compound  space group  theory  εs
monoclinic KAg(NO₃)₂  P2₁/c, no. 14  ML-DFT-r2SCAN  6.26
tetragonal BaScS₂F  P4/mmm, no. 123  ML-DFT-r2SCAN  24.4
tetragonal Sr₂ZrO₄  P4₂/ncm, no. 138  ML-PBE0  25.3
tetragonal PrZnSbO  P4/nmm, no. 129  ML-DFT-r2SCAN  24.0
orthorhombic Na₅FeCl₈  Cmmm, no. 65  ML-r2SCAN+U+rVV10 and HSE06  5.98
orthorhombic Ca₃Be₆Mo₂N₁₀  Pmn2₁, no. 31  ML-r2SCANh  13.4
hexagonal Ca₂Sn₃O₈  P6₃/mmc, no. 194  ML-DFT-HSE06  9.0
monoclinic LaHo₃S₆  P2₁/m, no. 11  ML-r2SCAN and PBEsol  16.4